Values estimated by a neural network for possibly hypothetical materials.

[ML-r2SCAN + spin-orbit coupling] H14N2O7S2Se8 [P2/c]: k-linear spin-splitting coefficient of the valence band = 0.000 eV Å
[ML-r2SCAN + spin-orbit coupling] AsK5O5 [C2/c]: k-linear spin-splitting coefficient of the valence band = 0.000 eV Å
[ML-r2SCAN + spin-orbit coupling] LaN4Sr2Ta [Pmn2_1]: k-linear spin-splitting coefficient of the valence band = 0.210 eV Å
[ML-r2SCAN + spin-orbit coupling] AlNa4S8Sc3 [R-3m]: k-linear spin-splitting coefficient of the valence band = 0.000 eV Å
[ML-r2SCAN + spin-orbit coupling] FrVSO6 [Imma]: k-linear spin-splitting coefficient of the valence band = 0.000 eV Å
[ML-r2SCAN + spin-orbit coupling] C10H14N3Zn8P [P-1]: k-linear spin-splitting coefficient of the valence band = 0.000 eV Å
[ML-r2SCAN + spin-orbit coupling] AtLaS13Sn3Ti3 [P1]: k-linear spin-splitting coefficient of the valence band = 0.147 eV Å
[ML-r2SCAN + spin-orbit coupling] CaO2Si [P2_1/m]: k-linear spin-splitting coefficient of the valence band = 0.000 eV Å
[ML-r2SCAN + spin-orbit coupling] AsCl6LiTl2 [Fm-3m]: k-linear spin-splitting coefficient of the valence band = 0.000 eV Å
[ML-r2SCAN + spin-orbit coupling] C14H22Sr2N6O12 [P-1]: k-linear spin-splitting coefficient of the valence band = 0.000 eV Å
[ML-r2SCAN + spin-orbit coupling] H22C20Br5N11 [P-1]: k-linear spin-splitting coefficient of the valence band = 0.000 eV Å
[ML-r2SCAN + spin-orbit coupling] C14H17Cl3O4S [P-1]: k-linear spin-splitting coefficient of the valence band = 0.000 eV Å